Estimated by a model fitted to DFT

hexagonal WC(10-10) with a cubic Co<sub>2</sub>FeGa(100) overlayer; estimated r2SCAN+rVV10; work of separation per unit area 5.26 J/m²
cubic HoAuSn(110) with a cubic RbF(100) overlayer; estimated r2SCAN+rVV10; work of separation per unit area 0.67 J/m²
hexagonal WSe<sub>2</sub>(0001) with a hexagonal BaAg<sub>5</sub>(0001) overlayer; estimated r2SCAN+rVV10 (remark: this method failed a lab check: work of separation); work of separation per unit area 0.77 J/m²
rhombohedral RbNdS<sub>2</sub>(10-14) with an orthorhombic BiTaO<sub>4</sub>(010) overlayer; estimated r2SCAN+rVV10; work of separation per unit area 0.5 J/m²